In place of calculations or measurements, all entries below give a machine-learned model's estimate of what the named method would yield. Some random noise has been added.

Based on surrogate r2SCAN, the energy of segregation (dopant at the optimal interface site minus dopant in the semiconductor) for Sn on a host lattice site in the interfacial region of V (bcc)/SiGe(100) (remark: an idealized interface) is estimated at 0.02 eV.
The surrogate r2SCAN+rVV10 functional places the interfacial work of separation for Ag(001) deposited over a sheet density of 6.0e14 C atoms per cm² on Nb2O5(111) (remark: this method failed a lab check: a work of adhesion's change between two substrates) at 0.6 J/m^2.
According to surrogate r2SCAN+rVV10, the work of adhesion (energy per area to part the interface into relaxed surfaces, leaving the impurity where the energy is lower) for Pb(001) on TaSi2(10-11) with 7.2 atoms/nm² of Cl between them (remark: this method has passed no lab check, and failed one on pairs that react) equals 0.6 J/m^2.
In this work, the film-substrate work of separation (including relaxation, with the impurity remaining on the surface where it is more stable) for the interface between Mo(110) and TaN-terminated Ta2N(11-21) containing Mg at a dose of 1.3e15 cm^-2 (remark: not checked against measurements) at the surrogate r2SCAN level is 2.65 J/m^2.
What does surrogate HSE06 give for the E_bind for neutral defects (energy cost of separating the pair) of a Na interstitial defect paired with a substitutional P impurity at the O site in monoclinic zirconium dioxide (P2_1/c)? 2.85 eV.
Going by surrogate r2SCAN, the segregation energy (dopant energy at the best interface site minus that inside the semiconductor) for interstitial Fe placed at the Yb3Ge5-on-Ge(111) interface (remark: an idealized interface) should be -1.7 eV.
For Nb at an interstitial site at an interface site in the Bi/Si(100) stack (remark: an idealized interface), surrogate r2SCAN gives the best-site segregation energy as about 0.11 eV.
We report the surrogate r2SCAN+rVV10 interfacial work of separation for the Cu(111)-on-baddeleyite-type HfO2(111) interface carrying 12.3 atoms/nm² of H (remark: this method failed a lab check: a work of adhesion's change between two substrates) as 0.55 J/m^2.
